The numbers that follow are not calculations or measurements: all are machine-learned estimates of what the specified method would give. Some random noise has been added.

Note that the ML-estimated r2SCAN segregation energy (negative when the best interface site is more stable than a site inside the semiconductor) for an extra copper atom between lattice sites at the buried interface of Mo-covered Si(111) (remark: an idealized interface) is -1.2 eV.
The ML-estimated r2SCAN functional places the interface segregation energy (lowest-energy interface site minus semiconductor bulk site) for the Re/Ge(100) interface with a single carbon atom replacing Ge (remark: an idealized interface) at -1.8 eV.
For an interstitial gold atom placed at the Ni3Si-on-Ge(111) interface (remark: an idealized interface), the ML-estimated r2SCAN dopant segregation energy (best interface site relative to the semiconductor interior, negative if the interface is preferred) is -2.7 eV.
The ML-estimated r2SCAN prediction for the segregation energy (best interface site versus semiconductor bulk, negative values favour pile-up) of substitutional tin in the interfacial region of Au (fcc)/SiGe(100) (remark: an idealized interface) is -0.3 eV.
